Predictions of a model fitted to DFT for possibly hypothetical materials

ML-r²SCAN+rVV10 predicts that palladium dibromide(10$\bar{1}$) surface in No. 15 has a surface energy per unit area of 0.20 J/m^2.
an ML model of a dielectric-dependent hybrid+SOC gives β-AlGaO3/β-Al1.5In0.5O3 on β-Al0.75Ga1.25O3(010) (remark: this method failed a lab check) a valence band discontinuity ΔE$_{v}$ (positive if higher in β-AlGaO$_{3}$) of 0.22 eV.